Estimates, from a fitted model

Columns: ML-estimated elastic constant C11 [GPa]; ML-estimated formation enthalpy [eV/atom]; ML-estimated average atomic volume [Å³]; ML-estimated melting point [K]
Al0.1Ni0.9 = 277 -0.18 11.11 1636
Ta3PrN6 = 434 -1.34 12.02 2277
Nb0.9Pt0.1S1.97 = 173 -1.15 18.97 1529
TbNiGeB2Pd2 = 241 -0.64 13.43 1533
Mn2.43Fe0.47Cu0.12Cr0.05Al1.93Ti3O12 = 291 -2.92 10.57 1689
Ti0.98Hf0.02B1.97 = 658 -1.11 8.61 3453
Na2Lu2TiO6 = 201 -3.18 13.24 1768
GaSe0.56Te0.44 [P-6m2] = 89 -0.71 26.7 1111
Ca0.44Ba1.56CoO2Cu2Mo2 = 162 -0.97 17.52 1401
Lu4Si3 = 184 -0.83 21.6 2051
LaYbCu5 = 113 -0.20 17.78 1081
Pt0.95Co0.05 = 342 0.03 14.92 1853
VWNb = 334 -0.04 15.99 2472
Zr0.42Cu0.58 = 162 -0.15 16.25 1223
MgNd4O = 92 -1.05 26.4 1356
BaBrCl [P4/nmm] = 54 -2.83 31.3 1117